Estimated by a model fitted to DFT

[ML-predicted HSE] elemental silicon, F_Si-Co_i: binding energy of the complex (EF = Ev + Eg/2, positive = bound) = 1.23 eV